Output of a DFT surrogate for real and hypothetical materials:

crystal & space group & method & imaginary part of the dielectric function at 633 nm \\
\hline
Ba2SiSnC & Pmmm & ML-r²SCAN & 8.7 \\
Ti4CoCu & P4/mmm & ML-r²SCAN & 28.8 \\
Pd10AgAu5In2Sn2 & C2/m & ML-r²SCAN & 14.3 \\
FePd$_{3}$ & Pm$\bar{3}$m & ML-r²SCAN & 31.0 \\
Ni$_{3}$SbTe & Pmc2$_{1}$ & ML-r²SCAN & 15.7 \\
Ba$_{3}$Pt$_{2}$ & P$\bar{3}$m1 & ML-r²SCAN & 5.0 \\
MnSr$_{5}$Sn$_{2}$ & P4/mmm & ML-r²SCAN & 13.8 \\
YPdSi & P2$_{1}$/m & ML-r²SCAN & 14.6 \\
Sr$_{8}$Zn$_{2}$Ca & C2/m & ML-r²SCAN & 6.6 \\
tetragonal Ba₂MnY₄ & I4/mmm & ML-r²SCAN & 13.4 \\
CrNi$_{6}$Sn & P$\bar{6}$m2 & ML-r²SCAN & 23.7 \\
Ag$_{4}$Al$_{5}$ & P$\bar{1}$ & ML-r²SCAN & 22.9 \\